Surrogate-model predictions

Formula	Theory	Remark	Result
LiZn (111) (Fd-3m)/HfO2 (010) (Pbca) interface	ML-estimated r²SCAN+rVV10	this method failed a lab check: work of separation	separation work 1.3 J m-2
CuZn(110) on VSi2(11−21) (C40 structure)	ML-estimated r²SCAN+rVV10	this method has passed no lab check, and failed one on pairs that react	ideal work of separation (W_sep) 2.3 J m-2